Approximate values: calculated results with some random noise added.

Approximate DFT-HSE06 | Ga migration by the interstitial mechanism in Si3N4 (P63/m, β-phase, charge +1) | [0 0 1] migration barrier | about 0.5 eV
Evaluating the most negative segregation energy for Ni in Ta at 700 K with approximate DFT-r2SCAN gives -1.31 eV.
Density functional theory with approximate r2SCAN+rVV10 puts the ideal work of separation (W_sep) for hexagonal AlN (0001)A/monoclinic V2O5 (001) at 1.7 J/m2.
For C for Si in plane 1 (site 3, with 2 Ti and 3 Si as neighbours) at a contact of amorphous Ti0.50Si0.50 on Si, sample 4, the dopant segregation energy referenced to the bulk expected from approximate r2SCAN (VASP, relaxed) is about -0.52 eV.
Q: What is the approximate DFT-HSE06 E(+/0) - E_VBM for the point defect H(i) in cuprite Cu2O? A: 0.15 eV.
As for the Si-on-Si0.75Ge0.25(001) heterojunction with Tl incorporated on an interfacial Ge or Si lattice site (1.66×10¹⁴/cm²) (remark: the alloy is an ordered stand-in), the E(solute in Si) − E(solute in Si0.75Ge0.25) with approximate DFT-r2SCAN comes out at about 0.17 eV.
For F on O's site next to Zn on In's site in bixbyite In2O3 (Ia-3), we find the approximate DFT-HSE06 complex binding energy (positive = bound) for neutral defects to be 2.49 eV.
For the P(N)–Sc(Ga) center in wurtzite GaN (#186) (remark: P_N–Sc_Ga(+6) can rearrange into a lower defect; P_N–Sc_Ga(+6) may not be converged), approximate DFT-HSE06 gives the E(6+/+) - E_VBM as about 0.38 eV.
